Compound	Space group	System	Method	Formation energy [eV]
AsCSb2Zr4	P-3m1	neutral C vacancy (VC), under carbon-rich conditions	ML-r2SCAN	2.5
BiSe3Sm	R3m	neutral Se vacancy (VSe), under selenium-rich conditions	ML-r²SCAN+rVV10	2.3
Fe7Ga	Im-3m	neutral Fe vacancy (VFe), under iron-rich conditions	ML-r2SCAN	1.6
P2S	P21/c	neutral P vacancy (VP), under phosphorus-rich conditions	ML-r2SCAN	1.3
KS4SnSr4	Pban	neutral S vacancy (VS), under sulfur-rich conditions	ML-r2SCAN	5.0
jalpaite Ag3CuS2	-	neutral Cu vacancy (VCu), under copper-rich conditions	ML-r2SCAN	0.7
Fe4Si	I4/m	neutral Fe vacancy (VFe), under iron-rich conditions	ML-r2SCAN	1.3
Br2CaH6N2	C2/m	neutral Br vacancy (VBr), under bromine-rich conditions	ML-r2SCAN	3.9
La4P3Rh5Si3	C2/m	neutral Si vacancy (VSi), under silicon-rich conditions	ML-r2SCAN	2.5
PtSnZr	F-43m	neutral Pt vacancy (VPt), under platinum-rich conditions	ML-r²SCAN+rVV10	4.1
niobium(V) oxide	C2/c	neutral O vacancy (VO), under oxygen-rich conditions	ML-r2SCAN	5.2
AlAuZr	F-43m	neutral Zr vacancy (VZr), under zirconium-rich conditions	ML-r2SCAN	4.0
BiPdV	P-62m	neutral vanadium vacancy (Vac_V), under vanadium-rich conditions	ML-r2SCAN	0.5
CuLiS4SnZn	I-4	neutral S vacancy (VS), under sulfur-rich conditions	ML-r²SCAN+rVV10	2.2
As4Mg11Te5	R-3m	neutral Te vacancy (VTe), under tellurium-rich conditions	ML-r2SCAN	3.7
InNY3	Pm-3m	neutral N vacancy (VN), under nitrogen-rich conditions	ML-r2SCAN	4.8
Ac2O2Te	I4/mmm	neutral O vacancy, O-rich	ML-r2SCAN	7.0
GeHfTa6	P-4m2	neutral Ta vacancy (VTa), under tantalum-rich conditions	ML-r2SCAN	2.1
Bi12Se20Sn	I23	neutral Bi vacancy (VBi), under bismuth-rich conditions	ML-r2SCAN	2.6
Ba4O9Ru2	P21/c	neutral Ru vacancy (VRu), under ruthenium-rich conditions	ML-r2SCAN	6.8
β-copper niobate	-	neutral O vacancy (VO), under oxygen-rich conditions	ML-r2SCAN	3.6
RaSn(PO4)2	C2/m	neutral O vacancy, O-rich	ML-r2SCAN	4.4
iron(III) metaphosphate	P-1	neutral O vacancy (VO), under oxygen-rich conditions	ML-r2SCAN	3.9
AlFeLa2O6	P21/c	neutral O vacancy (VO), under oxygen-rich conditions	ML-r²SCAN+U	5.2
CNTa3	R3m	neutral N vacancy (VN), under nitrogen-rich conditions	ML-r2SCAN	2.4
barium zincate	P3121	neutral Ba vacancy (VBa), under barium-rich conditions	ML-r2SCAN	8.2
FeInO3	R3c	neutral Fe vacancy (VFe), under iron-rich conditions	ML-r²SCAN+U	7.6
O44PdTa7V11	Pm	neutral O vacancy (Vac_O), under oxygen-rich conditions	ML-r2SCAN	3.1
cadmium pyroarsenate	C2/m	neutral As vacancy (VAs), under arsenic-rich conditions	ML-PBEsol	8.3
CoO6TeZn2	P21/c	neutral O vacancy (VO), under oxygen-rich conditions	ML-r²SCAN+U	3.0
WO3	P-421m	neutral O vacancy, O-rich	ML-r2SCAN	3.4
Ac5Co2O12	C2/m	neutral O vacancy (VO), under oxygen-rich conditions	ML-r2SCAN	1.1